Estimates from a network trained on simulations for real and hypothetical materials (not calculations)

an ML model of a dielectric-dependent hybrid + SOC gives the K0.5Na0.5Ta0.5Nb0.5O3/Bi0.5Y0.5ScO3 heterojunction, coherently strained to (001)-oriented AgNbO3 (remark: this method failed a lab check) a valence band discontinuity ΔE_v (positive if higher in the first layer) of -1.06 eV.